ML estimates (not calculations)

[ML-DFT-r2SCAN] W9P (space group P-1): E_f = 0.03 eV/atom